## S12H10Br2FeN2O6 (P21/c)
ML-r2SCAN+rVV10 results
G: 8.4 GPa

## InGa4Al (I4/mcm)
ML-r²SCAN results
G: 12.9 GPa